Estimates for ideal, clean interfaces

{"compound": "hexagonal Nb₅N₆(10-10) on a tetragonal CaWO₄(001) substrate", "method": "ML-r2SCAN+rVV10", "remark": "this method failed a lab check: work of separation", "work of separation [J/m²]": 2}
{"compound": "hexagonal AlN(10-10) on a tetragonal CaCrO₄(110) substrate", "method": "ML-r2SCAN+rVV10", "work of separation [J/m²]": 1.2}
{"compound": "cubic TiIr₃(111) on a cubic PbTiO₃(100) substrate", "method": "ML-r2SCAN+rVV10", "remark": "this method failed a lab check: work of separation", "work of separation [J/m²]": 1.9}
{"compound": "I-4 ZnIn2Se4(001) on P-43m Cu3TaTe4(100)", "method": "ML-r2SCAN+rVV10", "work of separation [J/m²]": 1.1}
{"compound": "orthorhombic ZrO₂(110) on a tetragonal AlInAs₂(100) [zincblende (110)] substrate", "method": "ML-r2SCAN+rVV10", "work of separation [J/m²]": 1.2}
{"compound": "cubic CuBr(100) on a tetragonal BiOI(001) substrate", "method": "ML-r2SCAN+rVV10", "work of separation [J/m²]": 0.4}
{"compound": "cubic LaPb₃(110) on a rhombohedral LiPb(11-20) substrate", "method": "ML-r2SCAN+rVV10", "work of separation [J/m²]": 1}
{"compound": "W(110) on TaN-ended TaN(0001) (ε-TaN structure)", "method": "ML-r2SCAN+rVV10", "remark": "this method has passed no lab check, and failed one on pairs that react", "work of separation [J/m²]": 4}